Ba4Pd3O10 in Cmce was studied in ML-r²SCAN (remark: without LO-TO splitting), where its highest phonon wavenumber at q = 0 (without LO–TO splitting) equals 655 cm⁻¹.

Within ML-r2SCAN+rVV10, HfTe4 in P4/nbm is found to have an enthalpy of formation of -0.56 eV per atom.

Within ML-r2SCAN+rVV10, P63/mmc Mg(0001) on a P63mc InN(0001)A substrate (remark: this method failed a lab check) is found to have a W_sep of 2.50 J/m².

NaAgSb2(100) surface in Cmcm was studied in ML-r2SCAN+rVV10, where its work function φ equals 4.00 eV.

Within ML-r²SCAN, HgGa2SiAs4(102) surface in I-42m (from the bulk band edges) is found to have a VBM depth below vacuum of 5.08 eV.

Sr2HfN3 in Immm was studied in ML-r²SCAN, where its G-modulus equals 50 GPa.

GaAs/In0.375Al0.625P on Hg0.1875Zn0.8125S(110) was studied in ML-HSE06 + spin-orbit coupling (remark: this method failed a lab check), where its band offset CBM(In0.375Al0.625P) − CBM(GaAs) equals -0.32 eV.

Within ML-r2SCAN+rVV10 with HSE06 band edges, Ce(111) on BaO(110) (rock salt structure) is found to have a ΦBn of -0.11 eV.

Ti3In8C2N5O3 in Cmm2 was studied in ML-HSE, where its estimated bandgap energy equals 0.00 eV.

NaFeAs2O7(110) surface in P21/c was studied in ML-RPBE, where its DFT-RPBE adsorption energy E_ads of H equals -0.69 eV.

Within ML-r2SCAN+D3, melt-quenched amorphous arsenic-selenium-sulfur (20 at.% As, 33 at.% Se and 47 at.% S) (remark: a learned potential made the glass) is found to have a per-atom formation energy of 0.04 eV per atom.

a Cu3Au(111) coating on La2SiO5(100) was studied in ML-r2SCAN+rVV10 with HSE06 band edges, where its ΦBn equals 3.01 eV.

Cm ScAl3N4(010) [wurtzite (11-20)] on a Fddd Ag2SO4(001) substrate was studied in ML-r2SCAN+rVV10 (remark: this method failed a lab check), where its W_sep equals 1.54 J/m².

Within ML-r²SCAN, Sc4In8AsS3(001) surface in P-42m is found to have a γ_surf of 0.41 J/m².

Within ML-r2SCAN with HSE06's shift, melt-quenched amorphous W-doped Ta2O5 (23 cation % W) (remark: a learned potential made the glass; this method failed a lab check) is found to have an estimated Tauc bandgap Eg of 4.23 eV.

Li2CuSn in F-43m was studied in ML-r2SCAN, from the Fermi surface, where its average unscreened plasma frequency equals 7.07 eV.

The (100) surface of Sn2(SO3)2(SO4) in C2/c (from the bulk band edges) was studied in ML-HSE, where its VBM depth below vacuum equals 7.92 eV.

Within ML-r²SCAN, melt-quenched amorphous Pb-Hf-Ga-Sn-O (cation ratio Pb:Hf:Ga:Sn = 38:30:22:10) (remark: a learned potential made the glass) is found to have a static k value of 18.6.

Vac_V^{0} in V4Co2C in Fd-3m (under vanadium-rich conditions) was studied in ML-r²SCAN, where its ΔEf equals 2.95 eV.

Within ML-r²SCAN, In28TcPd21Rh14 in C2/m is found to have an estimated bandgap energy of 0.00 eV.

Within ML-PBE0, Ba2GeO3(CN2) in P-62m is found to have an ion-clamped dielectric constant of 3.07.

P-3m1 BaMg2Sb2(0001) on a P-3m1 SnSe2(0001) substrate was studied in ML-r2SCAN+rVV10 (remark: this method failed a lab check), where its W_sep equals 0.55 J/m².

melt-quenched amorphous Si-Al-Y-O (cation ratio Si:Al:Y = 58:36:6) was studied in ML-r²SCAN (remark: a learned potential made the glass), where its per-atom formation energy equals -3.02 eV per atom.

Ba8Sr23VO32 in P2/c was studied in ML-HSE, where its enthalpy of formation equals -2.66 eV per atom.

GeH3Cl in Cmc21 was studied in ML-rev-vdW-DF2, where its enthalpy of formation equals -0.24 eV per atom.

The (10-14) surface of NaLaSe2 in R-3m (from the bulk band edges) was studied in ML-HSE, where its VBM depth below vacuum equals 5.49 eV.

Within ML-RPBE, CuSn2GaS4(102) surface in I-42m is found to have a DFT-RPBE adsorption energy E_ads of S of 0.45 eV.

Within ML-r²SCAN, amorphous cobalt-iron-boron (81 at.% Co, 7 at.% Fe and 12 at.% B) (remark: a learned potential made the glass; the modulus is about 15% above a fully relaxed glass's) is found to have an E of 163 GPa.

Al_Mg in low-pressure Mg3BN3 was studied in ML-r2SCAN with HSE06 band edges (remark: further charges may be stable), where its (+/0) defect level above the top of the valence band equals 2.39 eV.

Mg14BaMnO16 in P21/m was studied in ML-r2SCAN+U, where its average electron effective mass equals 0.41 m₀.

Im-3m Li(110) on a P-31m InSiTe3(0001) substrate was studied in ML-r2SCAN+rVV10 (remark: this method failed a lab check), where its W_sep equals 1.49 J/m².

Within ML-r2SCAN+rVV10 with HSE06 band edges, I-42d CuAlSe2(101) on P21/c La2SiO5(100) is found to have a band offset VBM(CuAlSe2) − VBM(La2SiO5) of 1.94 eV.